ML-r2SCAN+rVV10 with HSE06 band edges predicts that monoclinic yttrium orthosilicate (101̄) grown on cubic zinc ferrite (110) has a VBO (film relative to the substrate) of -1.19 eV. ML-r2SCAN+rVV10 with HSE06 band edges predicts that orthorhombic barium disilicate (100) grown on scheelite-type zirconium germanate (001) has a VBO (film relative to the substrate) of 1.72 eV. ML-r2SCAN+rVV10 with HSE06 band edges gives rhombohedral AgScO₂(011̄2) grown on monoclinic lanthanum tantalate (100) a VBO (film relative to the substrate) of 1.49 eV. ML-r2SCAN+rVV10 with HSE06 band edges predicts that cubic zinc sulfide (100) grown on tetragonal BaCu₂O₂(001) has a VBO (film relative to the substrate) of -0.49 eV. ML-r2SCAN+rVV10 with HSE06 band edges gives I222 Ag2BaSnSe4(001) on I-42d AgAlTe2(101), fit 2 a VBO (film relative to the substrate) of 0.56 eV. ML-r2SCAN+rVV10 with HSE06 band edges predicts that zircon-type calcium chromate (101) grown on rhombohedral LaCuO₂(112̄0) has a VBO (film relative to the substrate) of -2.33 eV. ML-r2SCAN+rVV10 with HSE06 band edges gives I4/mmm Ba2ZrO4(001) on Cmc21 BaMgF4(010) a VBO (film relative to the substrate) of 4.37 eV. ML-r2SCAN+rVV10 with HSE06 band edges predicts that cubic calcium sulfide (100) grown on tetragonal magnesium hydride (110) has a VBO (film relative to the substrate) of 1.14 eV. ML-r2SCAN+rVV10 with HSE06 band edges predicts that monoclinic vanadium pentoxide (001) grown on cubic barium stannate (110) has a VBO (film relative to the substrate) of -1.54 eV. ML-r2SCAN+rVV10 with HSE06 band edges predicts that P21/c As2Se3(010) on I-43m Ca4Co6O13(100) has a VBO (film relative to the substrate) of 0.84 eV. ML-r2SCAN+rVV10 with HSE06 band edges gives P21/m Y2S3(10-1) on Fd-3m Si(100), fit 4 a VBO (film relative to the substrate) of -1.35 eV. ML-r2SCAN+rVV10 with HSE06 band edges predicts that tetragonal manganese dioxide (110) grown on trigonal SrZn₂As₂(101̄1) has a VBO (film relative to the substrate) of -1.66 eV.